# Output of a DFT surrogate (not first-principles results)

We ran ML-r2SCAN+rVV10 on HfO₂(110) [Fm-3m] with an As₂O₅(100) [P2₁2₁2₁] overlayer (remark: this method failed a lab check) and found that its work of separation is 1.53 J/m². We ran ML-r2SCAN+rVV10 on In₃₆Te₅₇Sb₇ glass (remark: a learned potential made the glass) and found that its Young modulus is 26.7 GPa. When single-layer h-BN contacted by NiTe₂ is calculated with ML-r2SCAN+rVV10, the unrelaxed W_sep is 0.25 J/m². We ran ML-r2SCAN+U on Ba₃Cu₂O₁₀PtTb₂ (C2/m, no. 12) (remark: 4f levels left out) and found that its predicted energy band gap is 1.89 eV.